# Neural-network predictions for possibly hypothetical materials (not simulated directly)

According to ML-DFT-r2SCAN, a Ti<sub>3</sub>Sr electrode on amorphous Al<sub>2</sub>O<sub>3</sub>, with 7 interfacial O atoms per nm² (remark: a learned potential made the glass; this method failed a lab check) has an effective work function of 3.1 eV.

At the ML-DFT-r2SCAN level, Ba2AgO2F (R-3m) (at 300 K) shows an isotopically pure lattice thermal conductivity of 3.0 W/(m K).

At the ML-DFT-HSE06 level, a (001)-oriented tetragonal CaBeF<sub>4</sub> surface (I4<sub>1</sub>/a, no. 88) (from the bulk band edges) shows an ionization potential of 10.6 eV.

At the ML-DFT-r2SCAN level, monoclinic K<sub>2</sub>BeSnSe<sub>4</sub> (C2, no. 5) shows an energy of formation of -1.0 eV per atom.

According to ML-DFT-r2SCAN, tetragonal Cs<sub>4</sub>Na<sub>3</sub>MgH<sub>9</sub> (I4, no. 79) has an energy of formation of -0.3 eV per atom.

According to ML-HSE06 with spin-orbit coupling where it matters, over all directions, trigonal RbY(SO<sub>4</sub>)<sub>2</sub> (P-3, no. 147) has a mean electron mass of 1.8 electron masses.

According to ML-r2SCAN+rVV10, amorphous Sb60Se40 oxide (remark: a learned potential made the glass) has a Young's modulus of 53 GPa.

At the ML-r2SCAN+U level, a (100)-oriented tetragonal Sr<sub>2</sub>CdGe<sub>2</sub>O<sub>7</sub> surface (P-42<sub>1</sub>m, no. 113) (from the bulk band edges) shows an ionization potential of 7.2 eV.

According to an ML model of the study of adsorption in HSE06 (starting from r2SCAN+rVV10's structures), a (100)-oriented cubic Sc<sub>4</sub>Si<sub>3</sub> surface (I-43d, no. 220) has an adsorption energy of CO by HSE06 of -2.1 eV.

At the ML-DFT-r2SCAN level, monoclinic LiScO<sub>2</sub> (P2<sub>1</sub>/c, no. 14) shows a shear modulus of 67 GPa.

According to ML-DFT-HSE06, TaPoO5 (C2/c) has an electronic permittivity of 5.7.

At the ML-DFT-r2SCAN level, tetragonal SrSn(AsO<sub>4</sub>)<sub>2</sub> (I-4m2, no. 119) shows a hole mass of 3 m_e.

At the ML-r2SCAN+rVV10 with HSE06 band edges level, the point defect Se<sub>As</sub> in hexagonal GaAs (P6<sub>3</sub>mc, no. 186) (growth conditions giving the lowest defect formation energy) (remark: further charges may be stable) shows a formation energy with Fermi level in mid gap of 0.4 eV.

According to ML-DFT-r2SCAN, a (151)-oriented orthorhombic O<sub>2</sub>Co surface (Cmcm, no. 63) has a surface energy of 0.7 J/m².

At the ML-RPBE level, a (112)-oriented tetragonal Ni<sub>10</sub>Sb<sub>2</sub>W<sub>3</sub> surface (I4/mmm, no. 139) shows a work function of 4.5 eV.

According to ML-GW (G0W0 from r2SCAN), tetragonal NbGe<sub>3</sub>BPbO<sub>12</sub> (P4, no. 75) has an estimated band gap of 3.6 eV.

At the ML-r2SCAN+rVV10 level, amorphous Zr61Hf17Lu13Ti9 oxide (remark: a learned potential made the glass) shows a formation energy of -3.7 eV/atom.

According to ML-r2SCAN+rVV10 with HSE06 band edges, P63/mmc Ti2AlC(0001) on I41/a CaZnF4(001) (remark: this method failed a lab check) has an electron barrier of 1.2 eV.

At the ML model of the study of a defect (r2SCAN+rVV10, against HSE06's band edges) level, In on Ge's site in Ge4SeS3 (P-1) (remark: further charges may be stable) shows a defect's formation energy in mid-gap, under the growth that favours it of 0.7 eV.

According to ML-r2SCAN with hybrid band edges, an amorphous Ta<sub>0.8</sub>In<sub>0.2</sub>O<sub>2.3</sub>/WSe<sub>2</sub> monolayer gate stack (remark: a learned potential made the glass; this method failed a lab check) has an electron barrier of 0.3 eV.

At the ML-DFT-r2SCAN level, a CoIn electrode on amorphous ZrO<sub>2</sub> (remark: a learned potential made the glass) shows a unrelaxed work of separation of 0.4 J/m².

According to ML-DFT-r2SCAN, triclinic Na<sub>2</sub>ZrSi<sub>2</sub>Te<sub>7</sub> (P-1, no. 2) has a bulk modulus of 16 GPa.

According to ML-r2SCAN+rVV10, from the Fermi surface, tetragonal Y<sub>2</sub>PSe (P4/mmm, no. 123) has a mean plasma frequency of 4.9 eV.

According to ML-r2SCAN with HSE06 band edges, Si on Be's site in FeBe4Si (F-43m) (in the growth that favours it most) (remark: further charges may be stable) has a formation energy with Fermi level in mid gap of 1.8 eV.

According to ML-DFT-r2SCAN, Mg2Pd9As (I4mm) has a shear modulus of 44 GPa.

According to ML-r2SCAN with HSE06 band edges, the point defect V<sub>Mg</sub> in trigonal Sr<sub>3</sub>Mg<sub>2</sub>Cu<sub>2</sub>As<sub>4</sub> (P-3m1, no. 164) (growth conditions giving the lowest defect formation energy) (remark: further charges may be stable) has a formation energy with Fermi level in mid gap of 0.0 eV.

According to ML-r2SCAN with hybrid band edges, an amorphous Ta<sub>2</sub>Zr<sub>2</sub>O<sub>9</sub>/WSe<sub>2</sub> monolayer gate stack (remark: a learned potential made the glass; this method failed a lab check) has an electron barrier of 0.6 eV.

According to ML-DFT-r2SCAN, Na2AlGe3O8(OH) (Imm2) (remark: without LO-TO splitting) has a top optical phonon of 2957 cm⁻¹.

At the ML-DFT-r2SCAN level, Ni<sub>3</sub>Ge on top of ZnTe (110) shows an interface energy of 1.3 J/m².

At the ML model of a dielectric-dependent hybrid + spin-orbit coupling level, the β-Al<sub>x</sub>In<sub>1−x</sub>GaO<sub>3</sub> (x = 0.75)/β-(Al<sub>x</sub>Ga<sub>1−x</sub>)<sub>2</sub>O<sub>3</sub> (x = 0.75) heterojunction on β-Al<sub>1.25</sub>In<sub>0.5</sub>Ga<sub>0.25</sub>O<sub>3</sub>(−201) (remark: this method failed a lab check) shows an electron barrier from the first layer into the second of 0.6 eV.

According to ML-r2SCAN+rVV10 with HSE06 band edges, tetragonal TiAlN<sub>2</sub> (001) [rock salt (100)] on a rhombohedral SrZrN<sub>2</sub> (10-14) substrate (remark: this method failed a lab check) has an electron barrier of -0.4 eV.

According to ML-DFT-r2SCAN, non-crystalline Si-doped Y<sub>2</sub>O<sub>3</sub> (16 cation % Si) (remark: a learned potential made the glass) has a static dielectric constant of 16.